| Compound | Method | Remark | Energy of formation (E$_{form}$) [eV per atom] |
|---|---|---|---|
| amorphous Ga20As16Sb16S48 | ML-r²SCAN+D3 | a learned potential made the glass | -0.35 |
| amorphous Si27Ge14S59 | ML-r²SCAN+D3 | a learned potential made the glass | -0.46 |
| a-As$_{26}$Si$_{10}$S$_{50}$Sb$_{14}$ | ML-r²SCAN+D3 | a learned potential made the glass | -0.24 |
| amorphous As34Ge12Te54 | ML-r²SCAN+D3 | a learned potential made the glass | 0.10 |
| a-As$_{27}$Si$_9$Se$_{43}$Te$_{21}$ | ML-r²SCAN+D3 | a learned potential made the glass | -0.07 |
| amorphous 50.4Y$_2$O$_3$-37.4SiO$_2$-12.2Al$_2$O$_3$ (mol%) | ML-DFT (r2SCAN) | a learned potential made the glass | -3.47 |
| amorphous Sb79Y21 oxynitride with 24% N | ML-DFT (r2SCAN) | a learned potential made the glass | -1.69 |
| a-Ta$_{0.43}$Si$_{0.4}$Y$_{0.17}$O$_{1.065}$N$_{0.71}$ | ML-DFT (r2SCAN) | a learned potential made the glass | -2.25 |
| a-Ge$_{33}$Se$_{37}$S$_{30}$ | ML-r²SCAN+D3 | a learned potential made the glass | -0.21 |
| a-Sb$_{14}$Ge$_5$Te$_{69}$Se$_{12}$ | ML-r²SCAN+D3 | a learned potential made the glass | 0.04 |
| amorphous 40.3MgO-34SiO$_2$-16.4Ta$_2$O$_5$-9.4Al$_2$O$_3$ (mol%) | ML-DFT (r2SCAN) | a learned potential made the glass | -2.97 |
| amorphous As14Ge19Te62Se5 | ML-r²SCAN+D3 | a learned potential made the glass | 0.07 |
| amorphous Sr65Si24La11 oxide | ML-DFT (r2SCAN) | a learned potential made the glass | -3.16 |
| a-As$_{13}$Ge$_8$Se$_{69}$Te$_{10}$ | ML-r²SCAN+D3 | a learned potential made the glass | -0.01 |
| amorphous Mg60S40 oxynitride with 35% N | ML-DFT (r2SCAN) | a learned potential made the glass | -2.02 |
| amorphous 30.3Sc$_2$O$_3$-48.5SiO$_2$-21.2Al$_2$O$_3$ (mol%) | ML-DFT (r2SCAN) | a learned potential made the glass | -3.27 |